Machine-learning estimates, not calculations

| Compound | Symmetry | Case | Theory | Result |
|---|---|---|---|---|
| diamond cubic Si | - | pair made of a C interstitial and a Cu interstitial | surrogate hybrid DFT (HSE06) | binding energy of the complex for C_i[−1] + Cu_i[+1] -> (C_i–Cu_i)[0] (isolated defects minus complex) 1.38 eV |
| zinc-blende GaAs | F-43m, cubic | pair made of Na at the Ga position and Te at the As position | estimated hybrid DFT (HSE06) | binding energy of the complex for neutral pair from neutral constituents (isolated defects minus complex) 1.89 eV |
| wurtzite AlN | P63mc | Hf on Al's site next to interstitial vanadium (V, which isn't a vacancy) | ML-estimated hybrid DFT (HSE06) | binding energy of the complex for Hf_Al[+1] + vanadium_i[+1] -> (Hf_Al–vanadium_i)[+2] (isolated defects minus complex) -0.06 eV |
| zinc-blende Si0.5Ge0.5 | - | pair made of Br at the Si position and P at the Si position, an ordered alloy | surrogate hybrid DFT (HSE06) | binding energy of the complex for Fermi level in the middle of the gap (isolated defects minus complex) 0 eV |
| Cu2O | Pn-3m | La on Cu's site next to interstitial Na | ML-hybrid DFT (HSE06) | binding energy of the complex for La_Cu[+1] + Na_i[+1] -> (La_Cu–Na_i)[+2] (isolated defects minus complex) -0.41 eV |
| zinc-blende InP | - | pair made of Sn at the In position and Ti at the In position | ML-hybrid DFT (HSE06) | binding energy of the complex for Sn_In[+1] + Ti_In[0] -> (Sn_In–Ti_In)[+1] (isolated defects minus complex) -0.01 eV |
| monoclinic HfO2 | - | pair made of a Cr interstitial and a Cu interstitial | ML-hybrid DFT (HSE06) | binding energy of the complex for Cr_i[−1] + Cu_i[+1] -> (Cr_i–Cu_i)[0] (isolated defects minus complex) 0.88 eV |
| wurtzite ZnO | P63mc | In on Zn's site next to interstitial Mn | ML-hybrid DFT (HSE06) | binding energy of the complex for In_Zn[+1] + Mn_i[+1] -> (In_Zn–Mn_i)[+2] (isolated defects minus complex) -0.52 eV |
| wurtzite GaN | P6_3mc, hexagonal | pair made of As at the N position and an O interstitial | estimated hybrid DFT (HSE06) | binding energy of the complex for As_N[0] + O_i[−2] -> (As_N–O_i)[−2] (isolated defects minus complex) 0.2 eV |
| tetragonal SrTiO3 | I4/mcm | As on Sr's site next to interstitial H | ML-hybrid DFT (HSE06) | binding energy of the complex for As_Sr[+3] + H_i[+1] -> (As_Sr–H_i)[+4] (isolated defects minus complex) 0.53 eV |
| 2H-WSe2 | P6_3/mmc, hexagonal | pair made of Li at the W position and Re at the W position | ML-predicted hybrid DFT (HSE06) | binding energy of the complex for Li_W[−1] + Re_W[+1] -> (Li_W–Re_W)[0] (isolated defects minus complex) 0.8 eV |
| theta-Al2O3 | C2/m, monoclinic | pair made of an Al-on-O antisite and Nb at the Al position | ML-predicted hybrid DFT (HSE06) | binding energy of the complex for Al_O[−1] + Nb_Al[−1] -> (Al_O–Nb_Al)[−2] (isolated defects minus complex) 1.28 eV |
| HfZrO4 | Pc | Be on Zr's site next to Ga on O's site, an ordered alloy | ML-hybrid DFT (HSE06) | binding energy of the complex for Be_Zr[−2] + Ga_O[+3] -> (Be_Zr–Ga_O)[+1] (isolated defects minus complex) 3.71 eV |
| diamond-cubic Ge | Fd-3m | N on Ge's site next to interstitial vanadium (V, which isn't a vacancy) | ML-estimated hybrid DFT (HSE06) | binding energy of the complex for N_Ge[−1] + vanadium_i[+1] -> (N_Ge–vanadium_i)[0] (isolated defects minus complex) 1.85 eV |
| 4H-SiC | P6_3mc, hexagonal | pair made of N at the C position and a Fe interstitial | estimated hybrid DFT (HSE06) | binding energy of the complex for N_C[+1] + Fe_i[+1] -> (N_C–Fe_i)[+2] (isolated defects minus complex) -0.51 eV |
| α-quartz SiO2 | P3221 | C on Si's site next to Li on Si's site | estimated hybrid DFT (HSE06) | binding energy of the complex for C_Si[0] + Li_Si[−1] -> (C_Si–Li_Si)[−1] (isolated defects minus complex) 1.38 eV |
| zinc-blende ZnSe | F-43m, cubic | pair made of Ba at the Zn position and O at the Se position | ML-estimated hybrid DFT (HSE06) | binding energy of the complex for neutral pair from neutral constituents (isolated defects minus complex) 0.79 eV |
| C | Fd-3m, cubic | pair made of a substitutional Al atom and a substitutional Ga atom | ML-predicted hybrid DFT (HSE06) | binding energy of the complex for Fermi level at the conduction band minimum (isolated defects minus complex) -3.47 eV |
| bixbyite In2O3 | Ia-3, cubic | pair made of B at the In position and Re at the In position | estimated hybrid DFT (HSE06) | binding energy of the complex for B_In[0] + Re_In[+1] -> (B_In–Re_In)[+1] (isolated defects minus complex) 0.42 eV |
| monoclinic ZrO2 | P2_1/c, monoclinic | pair made of a H interstitial and a Ni interstitial | ML-hybrid DFT (HSE06) | binding energy of the complex for H_i[+1] + Ni_i[0] -> (H_i–Ni_i)[+1] (isolated defects minus complex) 0.33 eV |
| alpha-quartz GeO2 | P3121 | C on O's site next to interstitial H | ML-estimated hybrid DFT (HSE06) | binding energy of the complex for Fermi level at the conduction band minimum (isolated defects minus complex) 2.38 eV |
| Si2N2O | Cmc21 | F on O's site next to interstitial Mn | ML-estimated hybrid DFT (HSE06) | binding energy of the complex for F_O[−1] + Mn_i[−1] -> (F_O–Mn_i)[−2] (isolated defects minus complex) 0.11 eV |
| hexagonal La2O3 | P-3m1, trigonal | pair made of Al at the La position and C at the O position | ML-estimated hybrid DFT (HSE06) | binding energy of the complex for Fermi level in the middle of the gap (isolated defects minus complex) 1.84 eV |
| wurtzite BeO | - | pair made of N at the O position and Si at the O position | ML-estimated hybrid DFT (HSE06) | binding energy of the complex for neutral pair from neutral constituents (isolated defects minus complex) 2.48 eV |